Machine-learning estimates, not calculations

We ran estimated HSE06 on a single Co atom replacing Si and S occupying one C site on neighbouring sites in 4H-SiC (space group P63mc) and found that its pair binding energy at total charge 0 is 2.68 eV.
When an extra, interstitial H atom beside a P atom occupying a Hf site in monoclinic HfO2 is calculated with ML-HSE06, the equilibrium binding energy at mid-gap is 0.51 eV.
We ran estimated HSE06 on Ga on N's site next to interstitial Cr in wurtzite GaN (remark: shallow levels aren't counted) and found that its +2/+1 charge-state transition energy above the VBM is 1.46 eV.